These calculated values have been blurred a little, so none is exact

compound	space group	case	theory	remark	result
o-HfO2	Pca21	C-on-O substitution and C substituting for O side by side	approximate HSE06	the host may rearrange around C_O–C_O(+6); C_O–C_O(+6) may not be converged; a level of C_O–C_O may be missing	defect-pair binding energy for C_O(+3) + C_O(+3) → C_O–C_O(+6) 1.74 eV
diamond cubic Si	Fd-3m	Ga on Si's site next to interstitial Ni	approximate HSE06	-	binding energy for Ga_Si(-1) + Ni_i(0) + h⁺ → Ga_Si–Ni_i(0) 0.36 eV
beta-Ga2O3	-	interstitial H beside N substituting for O	approximate HSE06	N_O–H_i(+5) may not be converged	binding energy (attraction positive) for N_O(+4) + H_i(+1) → N_O–H_i(+5) -1.02 eV
3C-SiC	-	vacancy left by a missing C atom as a nearest neighbour of a single Al atom replacing Si	approximate HSE06	-	energy gain upon Al_Si(-1) + v_C(+2) → Al_Si–v_C(+1) 1.78 eV
diamond	-	Al on C's site next to Sn on C's site	approximate HSE06	-	fixed-charge binding energy (q = +1) 4.07 eV
wurtzite AlN	-	Hf at a site normally held by Al adjacent to Ge substituting for Al	approximate HSE06	-	charge-conserving binding energy for Ge_Al(-1) + Hf_Al(0) → Ge_Al–Hf_Al(-1) 1.5 eV
HfZrO4	Pc	nearest-neighbour configuration of a single Al atom replacing Zr and N at a site normally held by O, an ordered alloy	approximate HSE06	the host may rearrange around Al_Zr–N_O(+4); the host may rearrange around Al_Zr(+1); the host may rearrange around N_O(+7); N_O(+7) may not be converged	Fermi-level-dependent binding energy at the host's own trapped hole's level 1.88 eV
diamond-cubic Ge	Fd-3m	substitutional Sn on the Ge sublattice next to a Li interstitial	approximate HSE06	-	neutral binding energy 0.1 eV
α-quartz SiO2	-	1NN complex of As at a site normally held by Si with Mg occupying one Si site	approximate HSE06	-	pair binding energy at total charge -1 2.79 eV